Estimates, from a fitted model

# ML-estimated enthalpy of formation from the elements [eV/atom]; ML-estimated thermal conductivity [W/(m K)]; ML-estimated Young's modulus [GPa]
antimony(III) hydride (SbH3) = 0.28, 5.5, 11.4
Y0.6Gd0.4Si1.67 = -0.72, 11.6, 135
TaBi2Se3 = -0.51, 0.77, 55
terbium sesquiselenide (Tb2Se3) = -2.11, 1.36, 86
Nb0.8Ta0.2C0.87 = -0.72, 28.4, 430
selenium(II) bromide (SeBr2) (Pnma) = -0.21, 1.00, 15.0
Si3AsI3Cl12 = -1.01, 0.63, 12.2
Ti2CoIr = -0.66, 24.3, 189
Ti3Au2 = -0.34, 19.0, 150
Yb0.95Al0.05CoO2.985 (Pnma) = -2.51, 4.80, 235
Fe5Te4 = -0.16, 2.29, 62
MgFe2 = 0.02, 21.2, 131
K2WC3O10 = -1.87, 1.36, 49.0
Sb1.9Au0.1S3 = -0.27, 1.11, 37.0
Ag3BiS3 = -0.21, 0.284, 24.0
Hf3SnS8 (I-42m) = -1.43, 2.95, 62
ZrPd2 = -0.77, 17.7, 110
Ga6MoO12 = -2.13, 3.37, 176
Mn3O8 (R-3) = -1.26, 5.4, 84
Rb2NaLuBr6 = -2.10, 0.63, 22.3
Rb2LaAgCl6 = -2.14, 0.461, 22.8
Cu0.0986Mn0.3944Fe2.473O4 = -1.72, 6.8, 163
Pt3Ge4 = -0.41, 17.7, 132
K10SiC6O16 = -1.99, 1.13, 34.8
VBi = -0.03, 7.2, 94
CsHoF4 = -3.96, 1.73, 50.0
Co2Al2Ge (P-3m1) = -0.41, 44.0, 223
Cr3N1.56Ta0.39 = -0.53, 10.3, 347
TlH4NBr4 = -0.52, 0.459, 12.5
Sr6Al3C6I2F25 = -2.99, 1.07, 41.5
PClO (P2_1/c) = -1.25, 3.08, 17.5
CdSb2 = -0.03, 2.11, 42.6